Compound; Space group; System; Theory; Energy to exchange two nearby atoms [eV]
Sn3SiO8; P3221, no. 154; (Sn_Si + Si_Sn) defect complex, charge: 0; ML-DFT-r2SCAN; 1.49
hafnium aluminum germanide Hf4AlGe; P4/mcc, no. 124; (Hf_Al + Al_Hf) defect complex, charge: 0; ML-DFT-r2SCAN; 2.69
barium indium protactinium oxide Ba2InPaO6; R-3, no. 148; (Pa_In + In_Pa) defect complex, charge: 0; ML-DFT-r2SCAN; 1.04
UO2(SO4); P-1, no. 2; (U_O + O_U) defect complex, charge: 0; ML-r2SCAN+rVV10; 9.11
K2SrCdBiSb; Pmc21, no. 26; (K_Bi + Bi_K) defect complex, charge: 0; ML-DFT-r2SCAN; 2.14
iron aluminum silicide Fe5AlSi4; R-3m, no. 166; (Al_Fe + Fe_Al) defect complex, charge: 0; ML-DFT-r2SCAN; 2.59
pyrite-type PtAs2; -; (As_Pt + Pt_As) defect complex, charge: 0; ML-DFT-r2SCAN; 4.39
MoAu2; Pnma; Au and Mo on each other's sites, charge: 0; ML-DFT-r2SCAN; 1.56
Sr3MoO6; R-3; Sr and Mo on each other's sites, charge: 0; ML-DFT-r2SCAN; 4.22
HfB2BeN4; I-42m, no. 121; (B_Be + Be_B) defect complex, charge: 0; ML-DFT-r2SCAN; 0.80
sodium lithium oxide NaLi3O2; P4/nmm, no. 129; (Li_Na + Na_Li) defect complex, charge: 0; ML-DFT-r2SCAN; 0.61
bismuth rhodium telluride BiRhTe; P21, no. 4; (Bi_Te + Te_Bi) defect complex, charge: 0; ML-r2SCAN+rVV10; 0.49
NaSiS2; P2/m, no. 10; (Si_Na + Na_Si) defect complex, charge: 0; ML-r2SCAN+rVV10; 2.96
chromium molybdenum phosphide Cr3MoP7; P4/mmm, no. 123; (Cr_P + P_Cr) defect complex, charge: 0; ML-DFT-r2SCAN; 3.32
V-Cr-Mn compound V3Cr2Mn; P4/mmm, no. 123; (Mn_Cr + Cr_Mn) defect complex, charge: 0; ML-DFT-r2SCAN; -0.02
barium yttrium oxide BaY2O4; Pnma, no. 62; (Ba_Y + Y_Ba) defect complex, charge: 0; ML-DFT-r2SCAN; 2.18
zirconium niobium aluminum carbide ZrNb3Al2C2; P3m1, no. 156; (Nb_Zr + Zr_Nb) defect complex, charge: 0; ML-DFT-r2SCAN; -0.17
GdBi2O4I; P4/mmm; Bi and Gd on each other's sites, charge: 0; ML-DFT-r2SCAN; 0.98
titanium tantalum gold boride Ti2TaAu2B4; P21/m, no. 11; (Ta_Au + Au_Ta) defect complex, charge: 0; ML-DFT-r2SCAN; 2.70
lutetium tantalum oxide LuTaO4; P2/c, no. 13; (Lu_Ta + Ta_Lu) defect complex, charge: 0; ML-DFT-r2SCAN; 2.35
Pd4AlGe3; Cm; Ge and Pd on each other's sites, charge: 0; ML-DFT-r2SCAN; 1.32
CaLa; P-3m1; La and Ca on each other's sites, charge: 0; ML-DFT-r2SCAN; 0.12
As2V4O13; P21/c, no. 14; interchange of one As atom and one V atom, charge: 0; ML-r2SCAN+U; 1.34
tantalum titanium oxide TaTiO3; Pnma, no. 62; (Ti_Ta + Ta_Ti) defect complex, charge: 0; ML-r2SCAN+U; 0.43